Estimates, from a fitted model

Under ambient conditions, PH8BrN4 (space group P4/nbm) has an ML-estimated lattice constant a of 10.16 Å.
Ge4Pt2O | ML-estimated Debye temperature Θ_D | 219 K
At room temperature, NiPd3 has an ML-estimated formation enthalpy of -0.03 eV atom⁻¹.
Panel (b): Cs2KGe6CoN6, room-temperature ML-estimated atomic volume Ω 20.9 Å³.
Panel (b): YMgSi2 (yttrium magnesium silicide), room-temperature ML-estimated highest Γ-point phonon frequency 351 cm⁻¹.
The ML-estimated refractive index of Li0.29Ag0.71Sr2ReO6 [I4/m] is on the order of 2.4.
In what follows, the ML-estimated band gap of Ge0.2Si0.8O2 is taken as 7.52 electronvolts.
fwiw the ML-estimated formation enthalpy of Sb2Cu is -0.12 eV per atom